Q: What does ML-r²SCAN give for V_Nb[0] in La₂Nb₃Au₅ (space group Ibam, orthorhombic) (Nb-rich)?
A: The E_form is 1.19 eV.

Q: What does ML-r²SCAN give for V_O[0] in Al₇Cd₁₆BRu₈O₄₈ (space group P1̄, triclinic) (O-rich)?
A: The E_form is 2.38 eV.

Q: What does ML-r²SCAN give for V_Zn[0] in Sr₂CaZn (space group P4/mmm, tetragonal) (Zn-rich)?
A: The E_form is 0.63 eV.

Task: estimate the ML-r²SCAN result for a neutral O vacancy in Sr2Sc2O5 (space group Pbca) (O-rich).
Answer: E_form 6.64 eV

Task: estimate the ML-r²SCAN+U result for V_Se[0] in Na₄Co₅Se₁₀ (space group P1̄, triclinic) (Se-rich).
Answer: E_form 1.43 eV

Q: What does ML-r²SCAN give for V_N[0] in Y₃SnN (space group Cmcm, orthorhombic) (N-rich)?
A: The E_form is 4.36 eV.

Q: What does ML-r²SCAN give for a neutral Ni vacancy in ZrNi13Pd2Al4 (space group P4/m) (Ni-rich)?
A: The E_form is 1.14 eV.

Q: What does ML-r²SCAN give for V_Mn[0] in MnNiAl₄ (space group P1, triclinic) (Mn-rich)?
A: The E_form is 1.02 eV.